Estimated by a model fitted to DFT

monoclinic zirconium(IV) oxide, Cu_i-Sc_Zr associate
functional: estimated HSE06
binding energy (positive if they attract) (Fermi level at the host's own trapped hole's level): 0.37 eV

tetragonal strontium titanium trioxide [I4/mcm], S_O-Cu_Sr associate
functional: surrogate HSE06
binding energy (positive if they attract) (between neutral defects): 0.91 eV